Within ML-PBEsol, K5Mg2Se6 (110) (C2/m) is found to have an ionization potential (IP) of 3.72 eV.

CaZrN2 (10-10) (P63/mmc) was studied in ML-r²SCAN, where its ionization potential (IP) equals 3.46 eV.

K3FeSi2O7 (10-1) (P21) was studied in ML-r²SCAN, where its ionization potential (IP) equals 4.01 eV.

α-trimagnesium dinitride (111) was studied in ML-r²SCAN+rVV10, where its ionization potential (IP) equals 3.58 eV.

The (010) surface of Cs8Ca3Hg3Bi7Sb (Pmc21) was studied in ML-r²SCAN, where its ionization potential (IP) equals 2.03 eV.

Within ML-r²SCAN, BaAgLaTe3 (130) (Cmcm) is found to have an ionization potential (IP) of 4.46 eV.

SrIrO4 (100) (I41/a) was studied in ML-r²SCAN, where its ionization potential (IP) equals 5.68 eV.

Within ML-r²SCAN, LaCo7Ga6O14 (12-32) (R-3) is found to have an ionization potential (IP) of 4.20 eV.

Within ML-r²SCAN, the (100) surface of C18H16N2S2 (P21/c) is found to have an ionization potential (IP) of 4.94 eV.

Within ML-r²SCAN, the (10-10) surface of GdBiCu2O4 (P-3m1) is found to have an ionization potential (IP) of 4.43 eV.

ordered Mg0.5Zn0.5Co2S4 (111) (F-43m) was studied in ML-r²SCAN, where its ionization potential (IP) equals 4.47 eV.

Within ML-r²SCAN+rVV10, C15H17NO3 (001) (P21) is found to have an ionization potential (IP) of 5.29 eV.